Estimated by a model fitted to DFT

## Pm-3m NdCd(100) on P63mc ZnO(11-20)
ML-predicted r²SCAN+rVV10 results
remark: this method failed a lab check: work of separation
work of separation: 3.37 J/m²

## tetragonal CoPt (100) with an orthorhombic Pd$_3$B (001) overlayer
ML-predicted r²SCAN+rVV10 results
work of separation: 3.43 J/m²

## Cmc21 Sr2Nb2O7(010) on I-42d ZnGeAs2(110)
ML-predicted r²SCAN+rVV10 results
work of separation: 0.75 J/m²

## hexagonal ZnS (10$\bar{1}$0) [4H polytype] with a pyrochlore Bi$_2$Ru$_2$O$_7$ (111) overlayer
ML-predicted r²SCAN+rVV10 results
remark: this method failed a lab check: work of separation
work of separation: 1.06 J/m²